Approximate values from a learned model for real and hypothetical materials.

We ran ML-r2SCAN+rVV10 on Pb4ZnSeS4 (C2/m) (remark: without LO-TO splitting) and found that its top zone-centre optical mode is 269 cm⁻¹.